Rough figures, taken from calculations and perturbed at random

When a nearest-neighbor pair of Zn in place of one Ga atom and a N_O substitution in InGaZnO4 [P2/m] (an ordered alloy) is calculated with approximate HSE06 (remark: the host may rearrange around N_O–Zn_Ga(+4); N_O–Zn_Ga(+4) may not be converged; N_O–Zn_Ga(+3) may not be converged), the E_C − ε(+4/+3) is 2.84 eV.